Estimated by a model fitted to DFT

Crystal; Symmetry; System; Theory; Migration barrier [eV]
Al; Fm-3m; La migration by the vacancy mechanism, fcc, on Al's site, paired with a vacancy of Al; estimated r2SCAN meta-GGA; 1.86
Ga₂O₃; #12; migration of the La_Ga–V_Ga pair, β-phase, q=-3; ML-estimated HSE06 hybrid DFT; 2.4
Si₂N₂O; #36; Agᵢ diffusion, orthorhombic, q=+2; estimated r2SCAN meta-GGA; 0.65
SiC; #216; migration of the Cl_Si–V_Si pair, 3C, q=0; estimated r2SCAN meta-GGA; 4.55
BeO; #186; Asᵢ diffusion, wurtzite, q=-1; surrogate HSE06 hybrid DFT; 1.27
BAs; F-43m; H migration by the interstitial mechanism, zinc-blende, charge +1; ML-estimated r2SCAN meta-GGA; 0.59
HfO₂; #29; Pdᵢ diffusion, polar orthorhombic, q=0; estimated r2SCAN meta-GGA; 1.2
Sc₂O₃; #206; Beᵢ diffusion, bixbyite, q=+2; ML-predicted r2SCAN meta-GGA; 1.81